Surrogate-model predictions

We ran ML-estimated r²SCAN+rVV10 on P-3m1 ZrTe2(0001) on Cmcm Al2TiO5(011) (remark: this method failed a lab check: work of separation) and found that its work of separation is 0.2 J/m².
We ran ML-estimated r²SCAN+rVV10 on a film of rhombohedral KDyS$_{2}$(10$\bar{1}$4) on hexagonal MoSe$_{2}$(0001) and found that its work of separation is 0.3 J/m².
We ran ML-estimated r²SCAN+rVV10 on Pm-3m LaMg(110) on Fm-3m KBr(100) (remark: this method failed a lab check: work of separation) and found that its work of separation is 0.3 J/m².
We ran ML-estimated r²SCAN+rVV10 on a film of orthorhombic Na$_{2}$PtO$_{2}$(010) on cubic ZrO$_{2}$(111) and found that its work of separation is 1.1 J/m².
We ran ML-estimated r²SCAN+rVV10 on I41/amd CaCrO4(100) on F-43m CdSe(110) and found that its work of separation is 0.5 J/m².
When a film of hexagonal Co(0001) on tetragonal Zr$_{3}$Te(110) is calculated with ML-estimated r²SCAN+rVV10, the work of separation is 4.2 J/m².
When P63/mmc NiSb(0001) on Cmc21 MoP2(010) is calculated with ML-estimated r²SCAN+rVV10, the work of separation is 2.5 J/m².
When a film of monoclinic ZrTe$_{3}$(001) on cubic ScF$_{3}$(110) is calculated with ML-estimated r²SCAN+rVV10 (remark: this method failed a lab check: work of separation), the work of separation is 0.3 J/m².
When a film of pyrite-type PdAs$_{2}$(100) on delafossite CuCrO$_{2}$(01$\bar{1}$2) is calculated with ML-estimated r²SCAN+rVV10 (remark: this method failed a lab check: work of separation), the work of separation is 1 J/m².
We ran ML-estimated r²SCAN+rVV10 on a film of AlB2-type YSi$_{2}$(11$\bar{2}$0) on hexagonal Re(0001) and found that its work of separation is 3.4 J/m².
We ran ML-estimated r²SCAN+rVV10 on Fd-3m SrPd2(111) on Cmcm LaRh(010) and found that its work of separation is 1.7 J/m².
We ran ML-estimated r²SCAN+rVV10 on a film of orthorhombic ScGe$_{2}$(010) on orthorhombic PdS$_{2}$(001) (remark: this method failed a lab check: work of separation) and found that its work of separation is 1.4 J/m².
We ran ML-estimated r²SCAN+rVV10 on a film of hexagonal Hf$_{2}$S(0001) on hexagonal K$_{3}$Bi(10$\bar{1}$0) (remark: this method failed a lab check: work of separation) and found that its work of separation is 0.9 J/m².
We ran ML-estimated r²SCAN+rVV10 on a film of orthorhombic PtSi(011) on hexagonal CdSe(10$\bar{1}$0) (remark: this method failed a lab check: work of separation) and found that its work of separation is 0.9 J/m².
When Pnma YScO3(001) on Fm-3m Mg2Si(110) is calculated with ML-estimated r²SCAN+rVV10, the work of separation is 1.4 J/m².
When a film of orthorhombic K$_{2}$Se$_{3}$(100) on monoclinic HfSe$_{3}$(10$\bar{1}$) is calculated with ML-estimated r²SCAN+rVV10, the work of separation is 0.4 J/m².
We ran ML-estimated r²SCAN+rVV10 on Cmcm Y3Ge4(001) on Pnnm CaBr2(010) (remark: this method failed a lab check: work of separation) and found that its work of separation is 0.6 J/m².
When a film of hexagonal Ru(0001) on tetragonal HfO$_{2}$(101) is calculated with ML-estimated r²SCAN+rVV10 (remark: this method failed a lab check: work of separation), the work of separation is 1.6 J/m².
We ran ML-estimated r²SCAN+rVV10 on a film of orthorhombic Pd$_{3}$B(001) on tetragonal TiAl$_{3}$(112) and found that its work of separation is 3.6 J/m².
When C2/m Ni3Sn4(001) on Pbcn FeAl3Si2(001) is calculated with ML-estimated r²SCAN+rVV10, the work of separation is 2.3 J/m².
When a film of tetragonal Mo$_{5}$Ge$_{3}$(101) on hexagonal WC(11$\bar{2}$0) is calculated with ML-estimated r²SCAN+rVV10, the work of separation is 5 J/m².
When a film of orthorhombic YGe(010) on cubic ZrN(100) is calculated with ML-estimated r²SCAN+rVV10, the work of separation is 1.7 J/m².
We ran ML-estimated r²SCAN+rVV10 on a film of c-BN(100) on antifluorite Na$_{2}$Te(111) and found that its work of separation is 0.6 J/m².
When a film of pyrochlore Bi$_{2}$Ir$_{2}$O$_{7}$(100) on cubic LaAlO$_{3}$(100) is calculated with ML-estimated r²SCAN+rVV10 (remark: this method failed a lab check: work of separation), the work of separation is 1.4 J/m².